ML estimates for possibly hypothetical materials.

[ML-hybrid DFT (HSE06)] Ge1 S1 (#62), substitutional arsenic impurity at the germanium site (As_Ge) (remark: further charges may be stable): donor level (+1/0) above E_v = 1.22 eV